Ta2Mn3Sn [P63/mmc]; ML-DFT (r2SCAN); interband part of Im ε(ω) at a photon energy of 0.5 eV 72
Ba5Mg [P4/mmm]; ML-DFT (r2SCAN); imaginary part of the dielectric function at 633 nm 8.2
Mg3Pt5 [Cmmm]; ML-DFT (r2SCAN); Debye temperature from the first moment of the phonon density of states 312 K
Cs3TaO4 [C2/c], tungsten incorporated on the tantalum sublattice; ML-r2SCAN with HSE06 band edges (remark: further charges may be stable); (-/0) acceptor level below the conduction band 0.21 eV